Machine-learning estimates, not calculations

{"compound": "Imm2 Cu2SnTe3(101) on P42/mnm MoO2(100)", "method": "ML-r²SCAN+rVV10", "work of separation W_sep [J/m2]": 0.57}
{"compound": "CuAl2-type Ta₂B(101)/V(110) interface", "method": "ML-r²SCAN+rVV10", "remark": "this method has passed no lab check, and failed one on pairs that react", "work of separation W_sep [J/m2]": 5.05}
{"compound": "P213 RhSi(110) on Pm-3m CsPbF3(110)", "method": "ML-r²SCAN+rVV10", "remark": "this method failed a lab check: work of separation", "work of separation W_sep [J/m2]": 0.9}
{"compound": "Co₂FeAl(110) on a MgAl₂O₄(100) substrate", "method": "ML-r²SCAN+rVV10", "remark": "this method failed a lab check: work of separation", "work of separation W_sep [J/m2]": 1.51}
{"compound": "CuAl2-type Ta₂Si(101)/TiN(001) interface", "method": "ML-r²SCAN+rVV10", "remark": "this method has passed no lab check, and failed one on pairs that react", "work of separation W_sep [J/m2]": 3.01}
{"compound": "Cr₃C₂(101) on a ZnSiAs₂(101) substrate", "method": "ML-r²SCAN+rVV10", "remark": "this method failed a lab check: work of separation", "work of separation W_sep [J/m2]": 2.13}
{"compound": "NdS(100) on a Ni₂B(101) substrate", "method": "ML-r²SCAN+rVV10", "work of separation W_sep [J/m2]": 2.48}
{"compound": "PdS(101) on a ScPtSb(110) substrate", "method": "ML-r²SCAN+rVV10", "work of separation W_sep [J/m2]": 2.28}
{"compound": "fcc Co(111) on a PtCoO₂(0001) substrate", "method": "ML-r²SCAN+rVV10", "work of separation W_sep [J/m2]": 5.65}
{"compound": "PdCoO₂(01-15) on a BaS(100) substrate", "method": "ML-r²SCAN+rVV10", "remark": "this method failed a lab check: work of separation", "work of separation W_sep [J/m2]": 1.15}
{"compound": "matlockite-type LaOBr(001)/In(101) interface", "method": "ML-r²SCAN+rVV10", "remark": "this method failed a lab check: a work of adhesion's change between two substrates", "work of separation W_sep [J/m2]": 0.25}
{"compound": "V₂O₅(001) on a Nd₂O₂Se(0001) substrate", "method": "ML-r²SCAN+rVV10", "work of separation W_sep [J/m2]": 0.89}
{"compound": "Pm-3m ThRh3(111) on Fm-3m CaSe(100)", "method": "ML-r²SCAN+rVV10", "remark": "this method failed a lab check: work of separation", "work of separation W_sep [J/m2]": 1.26}
{"compound": "I41/amd SrCu2O2(100) on Fm-3m SrO(100)", "method": "ML-r²SCAN+rVV10", "work of separation W_sep [J/m2]": 1.41}
{"compound": "Zn(0001) on a BaGeF₆(10-10) substrate", "method": "ML-r²SCAN+rVV10", "remark": "this method failed a lab check: work of separation", "work of separation W_sep [J/m2]": 0.27}
{"compound": "CuAu(101) on HfSi(111) (FeB structure)", "method": "ML-r²SCAN+rVV10", "remark": "this method has passed no lab check, and failed one on pairs that react", "work of separation W_sep [J/m2]": 2.6}
{"compound": "Cu₂SnTe₃(010) on an InVO₄(010) substrate", "method": "ML-r²SCAN+rVV10", "remark": "this method failed a lab check: work of separation", "work of separation W_sep [J/m2]": 0.83}
{"compound": "ThN(111) on a ScPt(111) substrate", "method": "ML-r²SCAN+rVV10", "work of separation W_sep [J/m2]": 2.93}
{"compound": "GdScO₃(100) on a CaF₂(110) substrate", "method": "ML-r²SCAN+rVV10", "work of separation W_sep [J/m2]": 1.31}
{"compound": "Pm-3m Ni3Si(110) on Fm-3m Ba2MgWO6(110)", "method": "ML-r²SCAN+rVV10", "remark": "this method failed a lab check: work of separation", "work of separation W_sep [J/m2]": 1.59}
{"compound": "P-3m1 Sc2C(10-10) on Pnnm CaCl2(100)", "method": "ML-r²SCAN+rVV10", "remark": "this method failed a lab check: work of separation", "work of separation W_sep [J/m2]": 0.65}
{"compound": "CoGe₂(201) on a Ba₃As₂O₈(01-12) substrate", "method": "ML-r²SCAN+rVV10", "remark": "this method failed a lab check: work of separation", "work of separation W_sep [J/m2]": 0.59}
{"compound": "NbO(110) on a BaZrO₃(110) substrate", "method": "ML-r²SCAN+rVV10", "remark": "this method failed a lab check: work of separation", "work of separation W_sep [J/m2]": 2.4}
{"compound": "ScRh₃(110) on a trigonal La₂O₃(0001) substrate", "method": "ML-r²SCAN+rVV10", "remark": "this method failed a lab check: work of separation", "work of separation W_sep [J/m2]": 1.5}